{"formula": "europium hafnate", "sg": "#227", "xc": "ML-DFT-r2SCAN", "formation energy [eV per atom]": -3.58}